Estimates for ideal, clean interfaces

Calculations on Cmcm BaPdS2 (110) covered by P6/mmm MgB2 (10-11) with surrogate r²SCAN+rVV10 (remark: this method failed a lab check: work of separation) yield an interface separation energy of 1.22 J m-2.